Estimates, from a fitted model

ML-estimated forbidden gap [eV]:
Nd$_6$ZnSi$_2$Te$_{14}$: 1.06
CdBaB$_2$O$_5$: 3.96
LiYbP$_2$S$_6$: 1.77
Ba$_2$Mg$_{0.94}$Cd$_{0.06}$AsP: 1.24
Ca$_9$B$_2$C$_4$Br$_8$ (Cmcm, no. 63): 2.18
V$_2$NaAs$_3$O$_{12}$: 2.04
CdGdCsS$_3$: 3.51
Hf0.69Zr0.31PbO3: 3.61